At the ML-HSE06 level, monoclinic Cs$_{18}$Br$_{19}$ (space group P2/m, No. 10) shows an estimated E$_{gap}$ of 3.06 eV.
According to ML-r2SCAN+U and HSE06, triclinic TiV(PO$_{4}$)$_{2}$ (space group P1, No. 1) has a static dielectric constant κ of 9.3.
According to ML-r2SCAN, Li8Rh12B32F (space group R3m) has an estimated E$_{gap}$ of 0.00 eV.
At the ML-r2SCAN level, a dilute Ca solute in Ni (space group Fm-3m) shows a ΔH$_{sol}$ (elemental solute reference) of 1.81 eV.
At the ML-r2SCAN+rVV10 level, Al$_{2}$SiO$_{5}$(101) with a Sn(100) overlayer (remark: this method failed a lab check) shows a W$_{sep}$ of 0.43 J/m2.
According to ML-r2SCAN, amorphous Fe72P17B11 (remark: a learned potential made the glass) has an energy of formation ΔE$_{f}$ of -0.09 eV per atom.
According to ML-r2SCAN+rVV10 with HSE06 band edges, a fcc Pd(100) contact to cubic BAs(110) (remark: this method failed a lab check) has an E$_{c}$ − E$_{F}$ at the interface of 1.38 eV.
At the ML-r2SCAN+rVV10 level, orthorhombic Rb$_{12}$SiSn$_{2}$Te$_{2}$S$_{8}$ (space group Fmm2, No. 42) shows a static dielectric constant κ of 8.3.
According to ML-HSE06 with spin–orbit coupling, an In$_{0.375}$Ga$_{0.625}$As/AlAs heterostructure on InP(001) (remark: this method failed a lab check) has a valence band step from AlAs to In$_{0.375}$Ga$_{0.625}$As of 0.44 eV.
According to an ML model of the study of a defect (r2SCAN+rVV10, against HSE06's band edges), cadmium at the indium position in cubic ordered In$_{0.75}$Al$_{0.25}$As (space group P$\bar{4}$3m, No. 215) (remark: further charges may be stable) has a mid-gap defect formation energy in the most favourable chemical-potential limit of 0.34 eV.
According to ML-r2SCAN+rVV10 with HSE06 band edges, a film of tetragonal Ga$_{2}$AsP(100) [zincblende (110)] on cubic NaBr(100) has a valence band step from NaBr to Ga$_{2}$AsP of 2.28 eV.
According to ML-r2SCAN+rVV10, triclinic Ag$_{2}$HgSiSeS$_{3}$ (space group P1, No. 1) has an estimated E$_{gap}$ of 1.05 eV.
According to ML-r2SCAN, Ir and Ru on each other's sites in Ru4Ir3 (space group R-3m) (charge: 0) has a site-exchange energy for two neighboring atoms of 0.02 eV.
At the ML-r2SCAN level, amorphous Si$_{59}$Se$_{41}$ (at.%) (remark: a learned potential made the glass) shows a static dielectric constant of 9.0.
At the ML-r2SCAN level, TlCa2YCu2O7 (space group P4/mmm) shows an estimated E$_{gap}$ of 0.19 eV.
At the ML-r2SCAN+rVV10 level, amorphous Ti$_{39}$Se$_{54}$S$_{7}$ (at.%) (remark: a learned potential made the glass) shows a gravimetric density of 4.41 g/cm³.